# Learned estimates of DFT results for real and hypothetical materials (not simulated directly)

According to ML-r2SCAN with HSE06 band edges, N on O's site in Pb3GeO5 (P21) (in the growth that favours it most) (remark: further charges may be stable) has a formation energy with the Fermi level at midgap of 2.50 eV.